Surrogate-model predictions

{"compound": "Al2SiO5(001) covered by Be(0001)", "method": "surrogate r2SCAN+rVV10", "remark": "this method failed a lab check: a work of adhesion's change between two substrates", "work of separation [J/m²]": 0.9}
{"compound": "R-3m LiRhO2(10-14)/P-4m2 AlInAs2(100) [zincblende (110)] junction", "method": "surrogate r2SCAN+rVV10", "work of separation [J/m²]": 2}